Estimates, from a fitted model

For each compound: ML-estimated melting temperature [K]; ML-estimated elastic modulus [GPa]; ML-estimated bulk modulus B [GPa]
ErCl₂.₈₂O₀.₁₈, 1024 36.4 31
Dy₂₆Au₈Mg₉, 1263 65 56
VAuSe4, 963 42.2 30
TlPbCl₃, 631 23.6 24
RbCdI3, 664 18.3 15
Ca6Li23, 485 10.0 13
CsLuCN₂S, 1255 45.0 38
Cd₂H₂O₃, 939 63 61
Ba₂TeO₂, 1471 62 47
Tl₂Se₃O₁₂, 736 47.2 39
Mo0.92W0.08O3, 1054 92 47
BaMg, 909 24.6 16
V₂Mn, 1872 197 190
Rb2In3Pb4Br19, 655 17.0 14
Y₂Pb, 1964 86 59
NaAs, 859 33.7 26
K₃BF₆, 882 31.3 30
Ce3Cd5, 1204 58 52
CsInTe₂O₈, 1395 79 57
Mn3In13, 760 84 52
Mg₂O, 1699 122 80
CaLiH3, 1045 111 43
ErSi₄I₃O₈, 1158 46.4 33
CuSeTiO6 (space group P-421m), 1161 105 74
S1.66WSe0.34, 1622 100 58
Ca₉GaP₇, 1724 73 53
SnCl₄, 290 11.8 8
Ni2S3, 1119 124 100